Au (111) contact to 1L MoSSe (Se side down) / ML-r²SCAN+rVV10 / unrelaxed work of separation 0.6 J/m²
I4/mmm In(110) on Pnma GaO2H(100) / ML-r²SCAN+rVV10 with HSE06 band edges (remark: this method failed a lab check) / electron barrier 0.7 eV
SnGeAu5 [P4/mmm] / ML-r2SCAN / predicted band gap 0.0 eV
Cs3GaSe3 [Cmme], (001) face, from the bulk band edges / ML-r²SCAN+rVV10 / ionization energy 4.0 eV
ScNi3Ga2 [P6_3/mmc] / ML-r2SCAN / bulk modulus 145 GPa
ZnO-BaO-Ga2O3 glass (molar ratio 50.3:45:4.7) / ML-r2SCAN (remark: a learned potential made the glass) / static dielectric constant 14
CoSi2 (111) contact to 1L MoSSe (Se side down) / ML-r²SCAN+rVV10 with HSE06 band edges (remark: this method failed a lab check) / electron barrier 1.4 eV
RuO2 (110) contact to 1L ZrS2 / ML-r²SCAN+rVV10 with HSE06 band edges (remark: this method failed a lab check) / electron barrier 0.6 eV